Surrogate-model predictions

Fd-3m Ge(100) on Pm-3m RbCaF3(100) by estimated r2SCAN+rVV10 -> ideal work of separation 0.43 J m-2
P63/mmc Mg(0001) on Fm-3m Mg2Si(111) by estimated r2SCAN+rVV10 (remark: this method failed a lab check: work of separation) -> ideal work of separation 0.82 J m-2